Surrogate-model predictions

Q: What does ML-r2SCAN give for P migration by the interstitial mechanism in Al2O3 in C2/m (θ-phase, charge +3)?
A: The migration barrier is 1.92 eV.

Task: estimate the ML-r2SCAN result for I on the As site paired with a As vacancy with charge -1 in zinc-blende GaAs.
Answer: migration barrier 3.1 eV